Estimates for ideal, clean interfaces

ML-predicted r2SCAN+rVV10 run on Ir₂P(100) (Fm-3m) with a TiN(100) (Fm-3m) overlayer finished: separation work = 3.04 J m-2
ML-predicted r2SCAN+rVV10 run on LaBr₃(11-20) (P6₃/m) with a PdSb₂(100) (Pa-3) overlayer (remark: this method failed a lab check: work of separation) finished: separation work = 0.26 J m-2
ML-predicted r2SCAN+rVV10 run on Hf₂N₂S(0001) (P-3m1) with a PtIn₂(110) (Fm-3m) overlayer (remark: this method failed a lab check: work of separation) finished: separation work = 0.95 J m-2
ML-predicted r2SCAN+rVV10 run on Ar(110) (Fm-3m) with a ZrSe₂(0001) (P-3m1) overlayer finished: separation work = 0.13 J m-2